Estimated by a model fitted to DFT

* SiC, +1 state of interstitial Fe atoms, 3C: estimated r2SCAN activation energy for migration 2.14 eV
* ZnTe, Br_Te + V_Te complex in charge state +3, zinc-blende: ML-estimated r2SCAN migration barrier 1.4 eV
* YOF, interstitial Sb atom, q = +5, rhombohedral: surrogate HSE06 migration barrier 3 eV
* CaF2, Au atom at an interstitial site with charge -1, fluorite-type: ML-estimated r2SCAN diffusion barrier 0.94 eV
* Si (Fd-3m), vacancy-mediated lutetium diffusion, diamond-cubic, on Si's site, paired with a vacancy of Si, charge -2: ML-estimated r2SCAN activation energy for migration 2.38 eV
* SnO2 (P42/mnm), Re in interstitial configuration in charge state +3, rutile: ML-estimated HSE06 kinetic barrier to long-range diffusion 1.78 eV
* ZrO2, diffusing As interstitials with charge +1, tetragonal: estimated r2SCAN migration barrier 1.38 eV
* ZnS (F-43m), F migration by the interstitial mechanism, zinc-blende, charge -1: ML-predicted HSE06 diffusion barrier 1.13 eV
* Sc2O3 (Ia-3), Ta_Sc + V_Sc complex in the -1 charge state, bixbyite: ML-estimated r2SCAN activation energy for migration 3.48 eV
* HfO2, Cd_int in charge state +1, monoclinic: surrogate r2SCAN long-range migration barrier 2.37 eV
* BAs (F-43m), Re migration by the interstitial mechanism, zinc-blende, charge 0: ML-estimated r2SCAN migration barrier 2.15 eV
* BN (P63/mmc), I migration by the vacancy mechanism, hexagonal, on N's site, paired with a vacancy of N, charge -1: estimated r2SCAN long-range migration barrier 5.71 eV
* GaN, W interstitial, q = +1, wurtzite: surrogate HSE06 rate-limiting migration barrier 1.19 eV
* ZnSe (F-43m), Ge migration by the interstitial mechanism, zinc-blende, charge +2: ML-predicted r2SCAN migration barrier 0.75 eV
* WS2 (P63/mmc), Ga_i in charge state +1, bulk 2H: surrogate HSE06 activation energy for migration 1.31 eV
* bulk 2H-MoS2, +1 state of Cl atom at an interstitial site: estimated HSE06 diffusion barrier 0.76 eV
* ZnO, +1 state of mobile interstitial Ru, wurtzite: surrogate HSE06 rate-limiting migration barrier 0.87 eV
* bixbyite Y2O3, Na_Y-V_Y pair, q = -5: ML-estimated r2SCAN diffusion barrier 2.29 eV
* Ga2O3 (C2/m), +1 state of interstitial P atoms, β-phase: ML-estimated r2SCAN diffusion barrier 0.93 eV
* MgO, Co_int, q = +2, rock-salt: ML-predicted r2SCAN energy barrier for diffusion (excluding formation) 0.52 eV
* zinc-blende GaP, interstitial vanadium diffusion, q=+3: ML-predicted DFT-r2SCAN migration barrier 1.44 eV
* LiTaO3 (R3c), +1 state of Ni interstitial, rhombohedral: ML-predicted r2SCAN activation energy for migration 1.31 eV
* bcc Mo, Na_Mo bound to a nearest-neighbour Mo vacancy: ML-r2SCAN migration barrier 1.58 eV
* TiO2 (I41/amd), As_Ti-V_Ti pair [-3], anatase: ML-r2SCAN diffusion barrier 2.41 eV